Approximate values from a learned model for possibly hypothetical materials (not calculations).

crystal & method & remark & formation energy E_f [eV atom⁻¹] \\
\hline
copper-yttrium-cobalt-zirconium glass (37 at.% Cu, 32 at.% Y, 17 at.% Co and 14 at.% Zr) & ML-r2SCAN meta-GGA & a learned potential made the glass & 0.0 \\
amorphous germanium-arsenic-selenium (45 at.% Ge, 36 at.% As and 19 at.% Se) & ML-r²SCAN+rVV10 & a learned potential made the glass & 0.0 \\
amorphous Zr78Ta13Si9 oxide & ML-r²SCAN+rVV10 & a learned potential made the glass & -3.5 \\
amorphous Nb30Ga20Se50 & ML-r²SCAN+rVV10 & a learned potential made the glass & -0.6 \\
amorphous Ca36Fe36Y16B12 oxide & ML-r²SCAN+rVV10 & a learned potential made the glass & -2.9 \\
amorphous molybdenum-silicon-boron (42 at.% Mo, 8 at.% Si and 50 at.% B) & ML-r2SCAN meta-GGA & a learned potential made the glass & -0.1 \\
amorphous germanium-silicon-tellurium-selenium (41 at.% Ge, 6 at.% Si, 46 at.% Te and 7 at.% Se) & ML-r²SCAN+rVV10 & a learned potential made the glass & 0.0 \\
amorphous As22Y30Te32Se16 & ML-r²SCAN+rVV10 & a learned potential made the glass & -0.9 \\
amorphous H55C17Ni16N12 at 1.889 g/cm³ & ML-r²SCAN+rVV10 & a learned potential made the glass & -0.1 \\
amorphous Ca49Si38B13 oxide & ML-r²SCAN+rVV10 & a learned potential made the glass & -3.1 \\
amorphous niobium-germanium-boron (19 at.% Nb, 70 at.% Ge and 11 at.% B) & ML-r2SCAN meta-GGA & a learned potential made the glass & 0.2 \\
amorphous arsenic-antimony-selenium (15 at.% As, 59 at.% Sb and 26 at.% Se) & ML-r²SCAN+rVV10 & a learned potential made the glass & 0.0 \\